A fitted model's guesses (not calculations):

[ML-r2SCAN meta-GGA] C7Hf6ZnZr2 in #1: bulk modulus = 197 GPa
[ML-RPBE] N4TaY3 (2 0 1) in #65: energy of oxygen adsorption with the revised Perdew–Burke–Ernzerhof (RPBE) functional = -1.14 eV
[ML-r2SCAN meta-GGA] Ca15Mg3Al3Zn2Rh2 in P-6m2: bare plasma frequency ωpl = 2.18 eV
[ML-r2SCAN+rVV10] AlGaS5Sr2 in #36: me* = 0.47 mₑ
[ML-DFT (PBEsol)] HgAlBiTe in R3m: formation enthalpy = -0.04 eV atom⁻¹
[ML-r2SCAN meta-GGA] TaNbSi4 in I4/mmm: direction-averaged coefficient of linear thermal expansion (CLTE) at 300 K = 7.5 ×10⁻⁶ K⁻¹
[ML-r2SCAN+rVV10] amorphous Si67Fe12B12P9 oxide (remark: a learned potential made the glass): formation energy E_f = -2.79 eV atom⁻¹
[ML-r2SCAN meta-GGA] Fr3H7W in #42, W–Fr antisite pair, charge: 0: E_f (close antisite pair) = 5.32 eV
[ML-r2SCAN+rVV10] W2C(101) (ζ-Fe2N type) with an In(101) overlayer (remark: this method failed a lab check): reversible work per unit area to separate the interface into two free surfaces = 2.46 J m-2
[ML-r2SCAN meta-GGA] AlDyNi4 in #216: bulk modulus = 156 GPa
[ML-r2SCAN meta-GGA] Ba2CsO10Ta3 in #166: formation enthalpy = -3.17 eV atom⁻¹
[ML-r2SCAN with HSE06's shift] a-Ge0.43Te0.32S0.14Sb0.11 (remark: a learned potential made the glass; this method failed a lab check): estimated Tauc-plot optical bandgap = 0.43 eV
[ML-DD-RSH-CAM] K3LaP2S8 in Cm, Nd on K's site (remark: further charges may be stable; 4f levels left out): acceptor ionization energy (0/-1) = 3.78 eV
[ML-r2SCAN+rVV10 with HSE06 band edges] InSc2Sb3 in Cc, Sb on In's site (remark: further charges may be stable): (+1/0) thermodynamic transition level above the valence band edge = 0.48 eV
[ML-r2SCAN meta-GGA] Mg2RuSc3 in #65: formation enthalpy = -0.26 eV atom⁻¹
[ML-r2SCAN+rVV10 with HSE06 band edges] R-3m Ge4As2Te7(0001) on P63mc GaN(11-20): VBO (Ge4As2Te7 − GaN) = 1.45 eV